Estimates for ideal, clean interfaces

## Sr(111) on Sr-ended SrZrO3(010) (orthorhombic perovskite structure)
ML-r2SCAN+rVV10 results
remark: this method failed a lab check: a work of adhesion's change between two substrates
work of separation (WoS): 0.68 J/m2

## hexagonal TiSe(10$\bar{1}$0) grown on CrB-type NiB(010)
ML-r2SCAN+rVV10 results
work of interfacial separation: 1.49 J/m2

## cubic ZrRu(100) grown on tetragonal AlGaAs$_{2}$(100) [zincblende (110)]
ML-r2SCAN+rVV10 results
remark: this method failed a lab check: work of separation
work of interfacial separation: 3.21 J/m2

## orthorhombic Cr$_{3}$C$_{2}$(100) grown on cubic ErAuSn(110)
ML-r2SCAN+rVV10 results
remark: this method failed a lab check: work of separation
work of interfacial separation: 2.98 J/m2

## monoclinic ZrTe$_{3}$(001) grown on L12 ScRh$_{3}$(100)
ML-r2SCAN+rVV10 results
work of interfacial separation: 2.17 J/m2

## Pb(111) on layered boron nitride-structured BN(0001)
ML-r2SCAN+rVV10 results
remark: this method failed its lab check
work of separation (WoS): 0.32 J/m2

## MAX-phase Ti$_{2}$GaN(0001) grown on tetragonal SnO(001)
ML-r2SCAN+rVV10 results
remark: this method failed a lab check: work of separation
work of interfacial separation: 1.77 J/m2

## hexagonal Ti$_{2}$AlC(0001) grown on bcc V(111)
ML-r2SCAN+rVV10 results
work of interfacial separation: 4.04 J/m2

## LaNi₂(110) [Fd3̄m]/Rb₂PtCl₆(110) [Fm3̄m] stack
ML-r2SCAN+rVV10 results
remark: this method failed a lab check: work of separation
work of interfacial separation: 2.74 J/m2

## cubic CsPbBr$_{3}$(100) grown on orthorhombic BiInO$_{3}$(110)
ML-r2SCAN+rVV10 results
work of interfacial separation: 0.55 J/m2

## cubic ScPt(111) grown on cubic InP(110)
ML-r2SCAN+rVV10 results
remark: this method failed a lab check: work of separation
work of interfacial separation: 1.93 J/m2

## C2/c Ba2ZnO3(001) on Fd-3m Si(100)
ML-r2SCAN+rVV10 results
work of interfacial separation: 1.45 J/m2

## Sb(0001) on NaF(001) (rock salt structure)
ML-r2SCAN+rVV10 results
remark: this method failed a lab check: a work of adhesion's change between two substrates
work of separation (WoS): 0.19 J/m2

## body-centered tetragonal In(110) grown on fergusonite GdNbO$_{4}$(010)
ML-r2SCAN+rVV10 results
remark: this method failed a lab check: work of separation
work of interfacial separation: 0.38 J/m2

## perovskite CaSnO$_{3}$(100) grown on spinel Co$_{3}$O$_{4}$(110)
ML-r2SCAN+rVV10 results
work of interfacial separation: 2.71 J/m2

## fcc Pt(100) grown on hexagonal LaBr$_{3}$(11$\bar{2}$0)
ML-r2SCAN+rVV10 results
remark: this method failed a lab check: work of separation
work of interfacial separation: 0.75 J/m2

## orthorhombic CaTiO$_{3}$(010) grown on cubic FeS$_{2}$(100)
ML-r2SCAN+rVV10 results
work of interfacial separation: 0.86 J/m2

## cubic Pd$_{16}$S$_{7}$(110) grown on MAX-phase V$_{2}$GaC(10$\bar{1}$0)
ML-r2SCAN+rVV10 results
work of interfacial separation: 2.33 J/m2

## fcc Pb(111) grown on hexagonal CaAgP(0001)
ML-r2SCAN+rVV10 results
remark: this method failed a lab check: work of separation
work of interfacial separation: 0.82 J/m2

## P6/mmm TiB2(0001) on Fm-3m ZrO2(111)
ML-r2SCAN+rVV10 results
remark: this method failed a lab check: work of separation
work of interfacial separation: 2.71 J/m2

## fcc Cu(110) grown on monoclinic TiS$_{3}$(001)
ML-r2SCAN+rVV10 results
remark: this method failed a lab check: work of separation
work of interfacial separation: 1.49 J/m2

## cubic SrMg(100) grown on cubic ZrRh$_{3}$(100)
ML-r2SCAN+rVV10 results
work of interfacial separation: 3.33 J/m2

## P63/mmc Ti2GaC(0001) on Pm-3m Na3OCl(100)
ML-r2SCAN+rVV10 results
remark: this method failed a lab check: work of separation
work of interfacial separation: 2.78 J/m2

## Chevrel-phase Mo$_{3}$Te$_{4}$(01$\bar{1}$2) grown on Pu2C3-type Y$_{2}$C$_{3}$(110)
ML-r2SCAN+rVV10 results
work of interfacial separation: 1.59 J/m2